According to ML-r2SCAN, KHgAsO$_{4}$ in I$\bar{4}$ has an E$_{form}$ of -1.30 eV per atom.
At the ML-r2SCAN level, Zr2Ti3Fe2O13 in P1 shows a total (electronic + ionic) dielectric constant of 33.2.